# Values estimated by a neural network

[ML-r2SCAN shifted to the HSE06 gap] BaAg₂SiS₄ (space group No. 23): estimated onset above band gap = 1.275 eV
[ML-r2SCAN+rVV10 shifted to the HSE06 gap] C₁₅H₁₆V₂O₄ (space group No. 2): estimated onset above band gap = 0.028 eV